crystal; symmetry; system; theory; remark; result
CuPdY2(0 1 0) surface; P21/m; -; ML-r²SCAN; -; work function 3.28 eV
Cu8In7CrSe8S8; C2; (100) surface; ML-r²SCAN; -; surface energy 0.51 J/m2
single-layer BiOCl supported on NiSi2(110); -; -; ML-r2SCAN+rVV10 with HSE06 band edges; this method failed a lab check; electron barrier -0.07 eV
Sn; I41/amd; isolated Al impurity; ML-r²SCAN; -; heat of solution from its element 0.38 eV